## gallium nitride/SiGe3 insulator-semiconductor interface
ML-r2SCAN with hybrid band edges results
remark: a learned potential made the glass; this method failed a lab check
conduction-edge offset (barrier for electrons): 0.40 eV

## GaP0.1875Sb0.8125/In0.25Al0.75P on In0.25Al0.75P(110)
ML-HSE06 with spin–orbit coupling results
remark: this method failed a lab check
conduction band step from GaP0.1875Sb0.8125 to In0.25Al0.75P: 0.13 eV